Surrogate-model predictions

| formula | method | remark | interfacial work of separation [J/m2] |
|---|---|---|---|
| P63/mmc WB2(10-12) on I41md TaAs(103) | estimated r2SCAN+rVV10 | - | 2.41 |
| P42/nmc HfO2(001) on R-3m NiCl2(0001) | estimated r2SCAN+rVV10 | - | 0.23 |
| cubic TiRu(111) grown on cubic PbSe(100) | estimated r2SCAN+rVV10 | this method failed a lab check: work of separation | 2.37 |
| cubic Si(111) grown on cubic GaP(111)A | estimated r2SCAN+rVV10 | - | 1.98 |
| tetragonal TaO₂(110) grown on half-Heusler NdPdBi(100) | estimated r2SCAN+rVV10 | this method failed a lab check: work of separation | 1.58 |
| WO₂(111) covered by Mg(0001) | estimated r2SCAN+rVV10 | this method has passed no lab check, and failed one on pairs that react | 1.54 |
| Cu(001) on Si-ended CoSi(111) (FeSi structure) | estimated r2SCAN+rVV10 | this method has passed no lab check, and failed one on pairs that react | 3.31 |
| Pm-3m YbHg(110) on P4/mmm MnPt(001) | estimated r2SCAN+rVV10 | - | 2.43 |